| compound | space group | method | energy of the next conduction band above the lowest one [eV] |
|---|---|---|---|
| Ca2HfAg2I8F4 | #5 | ML-r2SCAN+rVV10 | 1.73 |
| TeBaTl2Cl8 | #82 | ML-r2SCAN+rVV10 | 0.28 |
| delta-uranium trioxide | - | ML-r²SCAN | 0.01 |
| YCuS2 | #122 | ML-r²SCAN | 0.22 |
| Al3Tl3In4H10S10O10 | #6 | ML-r2SCAN+rVV10 | 0.58 |
| Lu2ZnO4 | #12 | ML-r²SCAN | 1.83 |
| Zn3Al2TeS5 | #146 | ML-r²SCAN | 0.62 |
| Cs2PbZn2Se4 | Fddd | ML-r2SCAN+rVV10 | 0.28 |
| NaPtAsSeS | #4 | ML-r2SCAN+rVV10 | 0.27 |
| LuC2Br2 | #12 | ML-r2SCAN+rVV10 | 1.61 |
| CrO3 | Cmcm | ML-r²SCAN | 0.07 |
| CaTb2S4 | #122 | ML-r²SCAN | 0.05 |